Estimates for ideal, clean interfaces

Q: What does ML-r²SCAN+rVV10 give for TmIn3 (111) [Pm-3m] on a Cs2TeBr6 (111) [Fm-3m] substrate (remark: this method failed a lab check: work of separation)?
A: The work of separation is 0.74 J/m².

Task: estimate the ML-r²SCAN+rVV10 result for PtTe (0001) [R-3m] on a ZrPtGe (001) [Pnma] substrate.
Answer: work of separation 1.56 J/m²